# Properties predicted by machine learning for materials that may not exist (not calculations)

Calculations on RbSc10AsS14 (#2) with ML-r2SCAN meta-GGA yield a mh of 1.10 m₀.
With ML-r2SCAN meta-GGA, we obtain for the (110) surface plane of Ga2S3 (gallium sulfide) (#109) an ionization potential of 6.32 eV.
With ML-r2SCAN meta-GGA, we obtain for La6Cu8P8O3(201) (#21) a surface energy γ of 0.90 J/m2.
With ML-HSE06 hybrid DFT, we obtain for SbNOF6 (#5) an estimated band-gap energy of 4.85 eV.